ML estimates:

formula, symmetry, case, theory, remark, result
PdSiS3, "C2/m, no. 12", -, ML-r2SCAN+rVV10, -, predicted electronic band gap 1.53 eV
LiMgInSiTeN4, "P-1, no. 2", -, ML-r2SCAN+rVV10, -, "isotope-pure κph at T = 300 K, averaged over directions (BTE, r2SCAN) 11.2 W/(m·K)"
CuB2GeC2O4F12, "P-1, no. 2", (102) slab, ML-r2SCAN+rVV10, -, surface energy σ 0.23 J/m²
stack with a mixed oxide of actinium (75%) and calcium (25%) between amorphous SiO2 and amorphous HfO2, -, -, ML-r²SCAN, a learned potential made the glass; this method failed a lab check; the HfO2 is largely crystalline, Vth change -0.688 V
Al3Zr/SiO2 interface, -, -, ML-r²SCAN, a learned potential made the glass, work of separation with slabs frozen at the interface geometry 0.79 J/m²
ordered Be2In2.5Ga2.5Hg2Te, "C2/m, no. 12", (010) slab, ML-r2SCAN+rVV10, -, WF 4.21 eV
Cu3In, "Pm-3m, no. 221", "Cu_i migration, path: the easiest", ML-r2SCAN on a learned potential's paths, -, migration energy barrier 0.06 eV
KMgZr2Cl3O2F4, Pm-3m, -, ML-r²SCAN, -, electron effective mass m* 3.1 mₑ
CaGe2F6, P-1, (001) surface, ML-r2SCAN+rVV10, -, VBM depth below vacuum 6.69 eV
Y5Al7Cu4Mo3, "Cmcm, no. 63", -, ML-r²SCAN, -, bulk modulus 103 GPa
Zr2ZnN, "P6_3/mmc, no. 194", -, ML-r²SCAN, -, elastic shear modulus 76 GPa
SmCo3La, "Pm-3m, no. 221", (110) slab, ML-r²SCAN, -, WF 2.97 eV
Ag2CdSiTe4, "I-4, no. 82", -, "ML-HSE06 with spin-orbit coupling where it matters, averaged at 300 K, over all directions", -, direction-averaged hole mass from HSE06 0.49 mₑ
CsAgBr2, Cmcm, -, ML-r2SCAN+rVV10, -, predicted electronic band gap 2.50 eV
La3Al15Zn4Ni, "C2/m, no. 12", -, ML-r²SCAN, -, predicted electronic band gap 0.00 eV
crystalline PtW/Al2O3 interface, -, -, ML-r²SCAN, a learned potential made the glass; this method failed a lab check, effective work function of the metal on the dielectric 4.87 eV
interface of β-AlGa0.75In0.25O3 with β-Lu0.75Co1.25O3 (substrate: β-Al0.75In0.5Ga0.75O3(001)), -, -, an ML model of a dielectric-dependent hybrid+SOC, this method failed a lab check, valence band step from β-Co1.25Lu0.75O3 to β-AlIn0.25Ga0.75O3 -0.43 eV
Pb3Se2, "Aem2, no. 39", "Se_i migration, ion charge: -2, path: the easiest", ML-r2SCAN+rVV10 on a learned potential's paths, -, migration energy barrier 0.47 eV
InO2, P42/mnm, -, ML-PBEsol, -, resistivity ρ at 300 K 30.8 μΩ-cm
Fr4Cd2Si3O10, "I4/mmm, no. 139", for T = 300 K, ML-r²SCAN, -, κL (isotopically pure) 0.97 W/(m·K)
amorphous Se0.76Ge0.18Te0.06, -, -, ML-r2SCAN+D3, a learned potential made the glass, per-atom formation energy -0.07 eV atom⁻¹
"a-TaCNO (atomic ratio Ta:C:N:O = 30:42:22:6, density 2.348 g/cm³)", -, -, ML-r2SCAN+rVV10, a learned potential made the glass, energy of formation ΔEf -0.59 eV atom⁻¹
monolayer Bi2Te3 on Os(0001), -, -, ML-r2SCAN+rVV10, -, unrelaxed interfacial cleavage energy 1.92 J/m²
Hf4IrCu, "Cmmm, no. 65", -, ML-r²SCAN, -, plasma energy 3.45 eV
amorphous Si0.56Mg0.21Y0.18Ti0.05O1.7, -, -, ML-HSE06, a learned potential made the glass, predicted electronic gap counting tail states 4.87 eV
ZnSe, F-43m, interstitial Cu, "an ML model of the study of a defect (r2SCAN, against HSE06's band edges)", further charges may be stable, defect formation energy at mid-gap under the most favorable growth conditions 1.32 eV
ScYPd10, "Pmmm, no. 47", -, ML-r²SCAN, -, plasma energy 4.44 eV
Y3Ag2Al4, "C2/m, no. 12", -, ML-r²SCAN, -, elastic shear modulus 51 GPa
Dy24Sb2O41, P222, (011) surface, ML-r²SCAN, 4f levels left out, VBM depth below vacuum 5.65 eV
lutetium orthovanadate, "I4_1/a, no. 88", Mo-on-vanadium substitution, ML-DD-RSH-CAM, further charges may be stable, donor level (+1/0) above Ev 3.80 eV
bcc niobium, -, dilute solid solution of scandium, ML-r²SCAN, -, heat of solution with respect to the pure elemental solute 0.56 eV
Pd3CrS4, "P1, no. 1", -, ML-r²SCAN, -, elastic shear modulus 25.0 GPa